To the reader: each result here is what a machine-learned model estimates the named functional would give, not a calculation or measurement. Some random noise has been added.

Within ML-estimated r2SCAN, the interface segregation energy (referenced to the dopant inside the semiconductor, negative if the best interface site attracts it) for the Na_i defect at the plane of contact between PtSi and SiGe(110) (remark: an idealized interface) comes to -1.6 eV.
The value we adopt for the ML-estimated HSE06 neutral complex binding energy of SiGe with the Y-on-Ge substitution sitting right next to Sn substituting for Ge is about 0.39 eV.
Applied to Sb on a host lattice site at an interface site in the amorphous In0.8Nb0.2O1.7/Si(001) stack (remark: an idealized interface; a learned potential made the glass), ML-estimated r2SCAN gives the best-site segregation energy (interface minus semiconductor interior) as -0.45 eV.
We consider a pair of adjacent defects in Ge comprising interstitial Al and Bi on the Ge sublattice, for which the ML-estimated HSE06 binding energy (drop in energy from two distant neutral defects to one neutral pair) is about 0.04 eV.
